Approximate values: calculated results with some random noise added.

Q: What is the approximate HSE transition level ε(0/1+) measured down from the CBM for Al replacing Hf neighboring the Cu interstitial in m-HfO2? A: about 2.31 eV.
The approximate HSE prediction for the transition level ε(0/1+) measured down from the CBM of N replacing O neighboring Zr replacing Al in alpha-Al2O3 is 5.7 eV.
Within the approximate r²SCAN approximation, the lowest energy found relative to the nearest-neighbour configuration for defects 4.35 Å apart in charge state +3 for F replacing C neighboring a Si-on-C antisite in 4H-SiC takes the value about 0.38 eV.
For the formation energy of a vacancy for Mo migration by the vacancy mechanism in W (Im-3m, bcc, on W's site, paired with a vacancy of W), the approximate r²SCAN value is about 3.42 eV.
Question: For Sr replacing La neighboring a vacant La site in rhombohedral AlLaO3, what is the transition level ε(4-/3-) measured down from the CBM in approximate HSE? Answer: about 4.3 eV.
Entry for Sn in place of Si at the interface of GaP on Si(001) (0.84×10¹⁴ per cm²): approximate r²SCAN energy of segregation from the silicon interior to the interface = about -0.10 eV.
The approximate r²SCAN+rVV10 with HSE06 band edges result for the φBn of the interface between Ni(001) and TiO2(001) (brookite type) is 1.25 eV.
Based on approximate HSE, the pairing energy (positive = bound) for (Ba_Hf-La_Hf)[3-] formed from Ba_Hf[2-] + La_Hf[1-] for Ba replacing Hf neighboring La replacing Hf in monoclinic HfO2 is estimated at -0.1 eV.
If you need the energy of the highest-lying transition state in which the impurity atom moves for vacancy-mediated Ni diffusion on the Cd sublattice in CdTe (2- charge state, unpaired electrons: 2), approximate r²SCAN gives about 1.3 eV.
Estimated VBO (Si0.46875Ge0.53125 − Si0.28125Ge0.71875) for Ge0.53125Si0.46875/Ge0.71875Si0.28125, coherently strained to (001)-oriented Si0.25Ge0.75 (approximate HSE06 with spin–orbit coupling): -0.1 eV.
For the ideal work of separation for a film of hexagonal Ru(0001) on hexagonal GaS(0001) (remark: this method failed a lab check: work of separation), the approximate r²SCAN+rVV10 value is 1.37 J m⁻².
